Rough figures, taken from calculations and perturbed at random

{"compound": "wurtzite AlN", "system": "Hf occupying one Al site as a nearest neighbour of a single Sc atom replacing Al", "method": "approximate HSE06", "+1/0 level, VBM-referenced [eV]": 4.35}
{"compound": "HfZrO4", "space_group": "Pc", "system": "complex of interstitial H and Al at a site normally held by Zr at nearest-neighbour separation, an ordered alloy", "method": "approximate HSE06", "reaction energy gain for Al_Zr(-1) + H_i(-1) → Al_Zr–H_i(-2) [eV]": -0.09}
{"compound": "monoclinic HfO2", "system": "Ca on Hf's site next to W on Hf's site", "method": "approximate HSE06", "remark": "the host may rearrange around Ca_Hf–W_Hf(+3); the host may rearrange around Ca_Hf–W_Hf(+2)", "transition level above valence band (+3/+2) [eV]": 0.44}
{"compound": "4H-SiC", "space_group": "P63mc", "system": "F on C's site next to P on Si's site", "method": "approximate HSE06", "thermodynamic charge transition level (+1/0) from the valence band [eV]": 2.37}
{"compound": "germanium", "system": "complex of Ga substituting for Ge and a Ga atom occupying a Ge site", "method": "approximate HSE06", "remark": "Ga_Ge–Ga_Ge(0) may not be converged", "neutral-state association energy [eV]": 0.21}
{"compound": "Ga2O3", "space_group": "C2/m", "system": "+1 state of diffusing Au interstitials, β-phase", "method": "approximate r2SCAN", "migration barrier (along [0 1 0]) [eV]": 0.89}
{"compound": "beta-Si3N4", "system": "nearest-neighbour pair of the V_N defect and B at a site normally held by Si", "method": "approximate HSE06", "binding energy of the +2 complex [eV]": 3.98}
{"compound": "monoclinic ZrO2", "system": "Ge substituting for Zr paired with Si on the Zr site", "method": "approximate HSE06", "binding energy associated with Ge_Zr(0) + Si_Zr(+1) → Ge_Zr–Si_Zr(+1) [eV]": 0.16}
{"compound": "θ-Al2O3", "system": "Si on Al moving with a neighbouring V_Al in charge state -2", "method": "approximate HSE06", "energy barrier for diffusion (excluding formation) (along [0 1 0]) [eV]": 3.75}
{"compound": "ZrSiO4", "space_group": "I41/amd", "system": "nearest-neighbour configuration of a single O vacancy and substitutional N on the O site", "method": "approximate HSE06", "thermodynamic -1/-3 level above the valence band [eV]": 6.06}
{"compound": "cubic BAs", "space_group": "F-43m", "system": "As occupying one B site with the C_As substitutional defect as its nearest neighbour", "method": "approximate HSE06", "remark": "As_B–C_As can rearrange into a lower defect", "reaction energy gain for As_B(0) + C_As(-1) → As_B–C_As(-1) [eV]": 1.48}
{"compound": "rhombohedral LaAlO3", "space_group": "R-3c", "system": "complex of substitutional Mg on the Al sublattice and Sr at a La site", "method": "approximate HSE06", "binding energy at E_F = mid-gap [eV]": -0.16}